- rhombohedral YRhPt4 (space group #166), (10-10) facet: ML-r²SCAN work function 4.3 eV
- monoclinic TaMnCo7SnAs4 (space group #12), (20-1) facet: ML-r²SCAN work function 4.5 eV
- hexagonal Co3Bi (space group #194), (21-30) facet: ML-r²SCAN work function 4.1 eV
- Ti6Ni2N (space group C2/m), (131) surface: ML-vdW-DF-cx work function 4.1 eV